Approximate values from a learned model for materials that may not exist (not simulated directly)

[ML-DFT (r2SCAN)] Ag2ScAlO4 [P-3m1]: mean linear CTE at 300 K = 7.2 10⁻⁶/K
[ML-DFT (r2SCAN)] Ir₃Ba₂O₈ [C2/m, No. 12]: mean linear CTE at 300 K = 6.1 10⁻⁶/K
[ML-r²SCAN+rVV10, quasi-harmonic to first order] Ta₆Ge₅W₄ [P2, No. 3]: direction-averaged linear expansion coefficient αL(300 K) computed with the r2SCAN functional = 6.3 10⁻⁶/K
[ML-r²SCAN, quasi-harmonic to first order] Al₃NiY₁₀ [P6₃/mmc, No. 194]: direction-averaged linear expansion coefficient αL(300 K) computed with the r2SCAN functional = 10.8 10⁻⁶/K
[ML-DFT (r2SCAN)] Ir₃YB₂ [P6/mmm, No. 191]: mean linear CTE at 300 K = 8.4 10⁻⁶/K
[ML-r²SCAN, quasi-harmonic to first order] MoTiB₂ [Amm2, No. 38]: direction-averaged linear expansion coefficient αL(300 K) computed with the r2SCAN functional = 5.1 10⁻⁶/K
[ML-r²SCAN, quasi-harmonic to first order] AlTi₂B₆ [P4/mbm, No. 127]: direction-averaged linear expansion coefficient αL(300 K) computed with the r2SCAN functional = 6.8 10⁻⁶/K
[ML-r²SCAN, quasi-harmonic to first order] Hf₇B₇MoN₈ [I4₁md, No. 109]: direction-averaged linear expansion coefficient αL(300 K) computed with the r2SCAN functional = 5.7 10⁻⁶/K
[ML-r²SCAN, quasi-harmonic to first order] Ca₂N₂I [C2/c, No. 15]: direction-averaged linear expansion coefficient αL(300 K) computed with the r2SCAN functional = 16.8 10⁻⁶/K
[ML-r²SCAN, quasi-harmonic to first order] Hg₂Cd₁₂MgTe₅S₁₀ [P-1, No. 2]: direction-averaged linear expansion coefficient αL(300 K) computed with the r2SCAN functional = 4.4 10⁻⁶/K
[ML-r²SCAN, quasi-harmonic to first order] Al₆Ca₄O₁₂S [I-43m, No. 217]: direction-averaged linear expansion coefficient αL(300 K) computed with the r2SCAN functional = 2.1 10⁻⁶/K
[ML-r²SCAN+rVV10] ordered CdTe₀.₅Se₀.₅ [I-42d, No. 122]: mean linear CTE at 300 K = 4.2 10⁻⁶/K